# A fitted model's guesses

[ML-r2SCAN meta-GGA] LiSrIrH6 in F-43m: electronic permittivity = 3.70
[ML-HSE06 hybrid DFT] Bi3GaO6(110) surface in Cmc21, from the bulk band edges: ionization energy = 6.14 eV
[ML-r2SCAN meta-GGA] KLiTiF6 in P21/c, absolute temperature 300 K: isotopically pure lattice thermal conductivity = 0.92 W/(m K)
[ML-r2SCAN+U] Na2FeRhO4 in P2/m: estimated band gap = 1.23 eV
[ML-r2SCAN meta-GGA] Ba4NTe2 in I4/mmm, neutral N-site vacancy (VN), N-rich regime: formation energy = 1.82 eV
[ML-r2SCAN meta-GGA] Co-Sr amorphous alloy (7 at.% Sr, balance Co) (remark: a learned potential made the glass): density = 7.93 g/cm³
[ML-r2SCAN+D4] FeOBr (iron(III) oxide bromide) in P213, (110) face: ionization energy = 6.95 eV
[ML-r2SCAN with HSE06 band edges] PrY7V8O32 in I-4, O interstitial (O(i)), growth conditions most conducive to defect formation (remark: further charges may be stable): formation energy with Fermi level in mid gap = 2.63 eV
[ML-HSE06 on a learned potential's paths] CdRuZn4 in P21/c, Cd vacancy migration, ion charge: 3, path: the easiest: migration barrier = 0.87 eV
[an ML model of the study of a defect (r2SCAN+rVV10, against HSE06's band edges)] Ag2NiSnSe3S in Cm, Ag interstitial (Ag(i)) (remark: further charges may be stable): defect's formation energy in mid-gap, under the growth that favours it = 0.56 eV
[ML-HSE06 hybrid DFT] MgRuO4 in P-1: estimated band gap = 1.91 eV
[ML-r2SCAN+rVV10] a-GeBaON (35.4 at.% Ge, 4.4 at.% Ba, 30.1 at.% O and 30.1 at.% N) (remark: a learned potential made the glass): Young's modulus = 90 GPa
[ML-r2SCAN with HSE06's shift] amorphous Sc67Al20Ni13 oxide (remark: a learned potential made the glass; this method failed a lab check): estimated Tauc gap = 4.98 eV
[ML-r2SCAN+rVV10 with HSE06 band edges] tetragonal Mo3B2(100)/half-Heusler LiZnP(110) Schottky contact (remark: this method failed a lab check): electron barrier = 0.84 eV
[ML-r2SCAN meta-GGA] Sr2Ge4TeO12 in P4/nbm: shear modulus = 48.7 GPa
[ML-r2SCAN meta-GGA] Ti3Ni2Pd2Bi4 in Pm: plasma frequency = 1.53 eV